Crystal & Method & Schottky barrier height for electrons [eV] \\
\hline
Tl(0001)–orthorhombic perovskite-type YAlO3(100) interface & ML-r2SCAN+rVV10 with HSE06 band edges & 2.99 \\
Ag(111) on Ga2O3(11−20) (corundum structure) & ML-r2SCAN+rVV10 with HSE06 band edges & 0.59 \\
Fe(110)–matlockite-type LaOBr(001) interface & ML-r2SCAN+rVV10 with HSE06 band edges & 1.29 \\
Pb(001) on Ca-ended CaZrO3(010) (orthorhombic perovskite structure) & ML-r2SCAN+rVV10 with HSE06 band edges & 2.24 \\